Estimates, from a fitted model

For each compound: ML-estimated Poisson's ratio σ; ML-estimated average volume per atom [Å³]; ML-estimated Debye temperature [K]; ML-estimated thermal conductivity [W/(m K)]; ML-estimated highest Γ-point phonon frequency [cm⁻¹]
Cs₂Se₀.₉S₀.₁O₃ | 0.30 23.7 164 0.71 878
Ba₀.₄₂Ni₄Sb₉.₆Sn₂.₄ [Im3̄, no. 204] | 0.27 23.2 253 12.6 221
N1 Si2 | 0.20 13.87 681 44.0 772
Hf2 O7 Sm2 | 0.27 13.51 459 1.96 768
LaAl₀.₂₈Ni₄.₇₂ | 0.31 14.48 371 25.0 310
Al₀.₂Sn₀.₈FeCo₂ | 0.31 13.02 374 47.2 282
Al1 I1 Ni2 | 0.31 17.93 210 20.2 358
Er2 O7 Zr2 | 0.27 12.96 515 1.89 786
Nd3Ni2C2N3 | 0.30 14.20 354 9.6 1156
CoCl₃ (cobalt(III) chloride) [P6₃/mcm, no. 193] | 0.26 22.0 215 1.83 387
CuMg(TeO4)2 | 0.27 11.20 502 7.6 816
TiO1.9S0.1 | 0.31 11.30 641 3.78 805
Cu2 Sn1 Zr1 [Fm3̄m, no. 225] | 0.32 16.38 287 28.5 198
Gd2 O11 Ti2 W2 | 0.31 12.18 443 3.17 799
CsIn13 [Fm-3c] | 0.33 28.8 138 18.0 147
Nd₂Hg₀.₈Cd₀.₂O₄ | 0.33 16.01 285 1.72 611
Sr8Ga10.9Si10Ge25.1 | 0.26 21.6 290 8.5 331
C1 S1 Sn2 | 0.29 20.4 222 11.5 742
Sb2Cu5 [C2/c] | 0.33 15.38 275 45.7 215
Al1 O1 Ti3 | 0.28 13.83 461 13.9 544
Hf4 N4 O1 Si1 | 0.28 12.08 408 13.8 721
Ti₂AlC₀.₄₅N₀.₅₅ | 0.18 13.35 735 30.5 647
C3 Co4 Si1 | 0.29 9.00 594 8.3 819
Ge1 Mn2 | 0.27 13.61 360 7.0 292
Ba3 C3 Cl1 N3 | 0.34 21.8 202 1.78 2177
SiNi₀.₈₂Cu₀.₁₈ [Pm3̄m, no. 221] | 0.31 12.18 465 43.4 410
Hf1 N4 Nb4 Si1 | 0.27 12.12 498 15.0 669
GeO6Rb8 | 0.33 22.7 197 0.84 538